Compound & Symmetry & System & Method & ΔE$_f$ [eV] \\
\hline
Ni$_2$CoSc$_4$ & C2/m & neutral vacancy on the scandium sublattice (VSc), Sc-rich conditions & ML-r2SCAN meta-GGA & 2.35 \\
Hf3MoC2 & P4mm & neutral C vacancy, C-rich & ML-r2SCAN meta-GGA & 2.29 \\
TiFrBa$_2$O$_6$ & Fm$\bar{3}$m & neutral vacancy on the oxygen sublattice (VO), O-rich conditions & ML-r2SCAN meta-GGA & -0.76 \\
C9H13NO10 & P-1 & neutral O vacancy, O-rich & ML-r2SCAN meta-GGA & 2.15 \\